Machine-learning estimates, not calculations

Calculations on cubic ZrIr$_{3}$ (100) on a B2 HoRh (111) substrate with estimated r2SCAN+rVV10 yield a work of separation per unit area of 4.43 J/m2.

Calculations on tetragonal Pd$_{4}$Se (100) on a tetragonal AlInP$_{2}$ (100) [zincblende (110)] substrate with estimated r2SCAN+rVV10 (remark: this method failed a lab check: work of separation) yield a work of separation per unit area of 2.81 J/m2.